Machine-learning estimates for materials that may not exist

Within ML-r²SCAN, amorphous Fe53Ni22P16C9 (remark: a learned potential made the glass; the modulus is about 15% above a fully relaxed glass's) is found to have a Young's modulus of 143 GPa.
Within ML-r2SCAN+rVV10, (La0.76Ga0.24)2O3 glass (remark: a learned potential made the glass) is found to have a Young's modulus of 80 GPa.
Within ML-r²SCAN, cobalt-hafnium-nickel glass (61 at.% Co, 27 at.% Hf and 12 at.% Ni) (remark: a learned potential made the glass; the modulus is about 15% above a fully relaxed glass's) is found to have a Young's modulus of 135 GPa.
Si-Al-La-Zn-O glass (cation ratio Si:Al:La:Zn = 69:19:8:4) was studied in ML-r2SCAN+rVV10 (remark: a learned potential made the glass), where its Young's modulus equals 71 GPa.
Within ML-r2SCAN+rVV10, amorphous Ag43Si20Se25Bi12 (remark: a learned potential made the glass) is found to have a Young's modulus of 41.7 GPa.
Within ML-r2SCAN+rVV10, Al-Si-Ca-O glass (cation ratio Al:Si:Ca = 47:30:23) (remark: a learned potential made the glass) is found to have a Young's modulus of 90 GPa.
amorphous Ti55Si45 oxide was studied in ML-r2SCAN+rVV10 (remark: a learned potential made the glass), where its Young's modulus equals 77 GPa.
Within ML-r2SCAN+rVV10, Si/Ti-doped Al2O3 glass (6 cation % Si and 5 cation % Ti) (remark: a learned potential made the glass) is found to have a Young's modulus of 155 GPa.
SiB0.895C0.737 glass (mass density 2.464 g cm⁻³) was studied in ML-r2SCAN+rVV10 (remark: a learned potential made the glass), where its Young's modulus equals 206 GPa.
Within ML-r2SCAN+rVV10, tin-selenium-sulfur glass (9 at.% Sn, 84 at.% Se and 7 at.% S) (remark: a learned potential made the glass) is found to have a Young's modulus of 12.6 GPa.
Within ML-r2SCAN+rVV10, W-doped SiO2 glass (3 cation % W) (remark: a learned potential made the glass) is found to have a Young's modulus of 66 GPa.
Within ML-r2SCAN+rVV10, (B0.81In0.19)2O3 glass (remark: a learned potential made the glass) is found to have a Young's modulus of 53 GPa.
Within ML-r2SCAN+rVV10, carbon-nitrogen glass (52 at.% C and 48 at.% N, mass density 1.643 g cm⁻³) (remark: a learned potential made the glass) is found to have a Young's modulus of 69 GPa.
arsenic-tellurium-selenium glass (50 at.% As, 45 at.% Te and 5 at.% Se) was studied in ML-r2SCAN+rVV10 (remark: a learned potential made the glass), where its Young's modulus equals 19.9 GPa.
Ti-Si-In-O glass (cation ratio Ti:Si:In = 53:32:15) was studied in ML-r2SCAN+rVV10 (remark: a learned potential made the glass), where its Young's modulus equals 93 GPa.
Within ML-r2SCAN+rVV10, Al13.2Si11.1Ba11.1Mg7.3O51N6.3 glass (remark: a learned potential made the glass) is found to have a Young's modulus of 79 GPa.